Output of a DFT surrogate for possibly hypothetical materials (not simulated directly).

RhAs2O6 (space group C2/m) was studied in ML-r2SCAN shifted to the HSE06 gap, where its refractive index n (λ → ∞) equals 2.2.

Li₃GdMn₃O₃(AsO₄)₃ (space group P6₃/m, No. 176) was studied in ML-r2SCAN+U shifted to the HSE06 gap, where its refractive index n (λ → ∞) equals 1.9.

CsRb₂LaCl₆ (space group R3, No. 146) was studied in ML-r2SCAN+rVV10 shifted to the HSE06 gap, where its refractive index n (λ → ∞) equals 1.57.

CaCeGeO5 (space group C2/c) was studied in ML-r2SCAN shifted to the HSE06 gap, where its refractive index n (λ → ∞) equals 1.9.